Estimated by a model fitted to DFT

α-Al2O3, Cu_i-O_i pair
functional: ML-HSE06
binding energy (positive if they attract) (Fermi level at the conduction band's bottom): 0.17 eV

baddeleyite-type HfO2, In_Hf substitutional defect adjacent to interstitial O
functional: surrogate HSE06
pair binding energy (In_Hf(-1) + O_i(+1) → In_Hf–O_i(0)): 0.57 eV

tetragonal SrTiO3, nearest-neighbor pair of a vacancy on the O site and Sn on the Ti site
functional: surrogate HSE06
charge-conserving binding energy for Sn_Ti(0) + v_O(+2) → Sn_Ti–v_O(+2): -0.05 eV

wurtzite GaN, one Cu atom in place of a host Ga atom in the first coordination shell of N at an interstitial site
functional: estimated HSE06
binding energy (positive if they attract) (Cu_Ga(0) + N_i(+1) → Cu_Ga–N_i(+1)): 2.39 eV

c-Si, complex formed by vanadium in an interstitial position and substitutional Ga
functional: estimated DFT-HSE06
binding energy of the complex for n-type limit, E_F = E_c (energy released on pairing): 0.5 eV

monoclinic ZrO2 [P21/c], Na at an interstitial site as a nearest neighbour of the La-on-Zr substitution
functional: ML-HSE06
E_B (neutral): 4.73 eV

ZB GaAs, nearest-neighbour pair of N occupying one As site and C on the Ga sublattice
functional: estimated HSE06
binding energy (positive if they attract) (between neutral defects): 0.37 eV

4H-SiC, Au replacing a Si atom paired with O replacing a C atom
functional: ML-HSE06
fixed-charge binding energy for Au_Si(-2) + O_C(+2) → Au_Si–O_C(0): 3.53 eV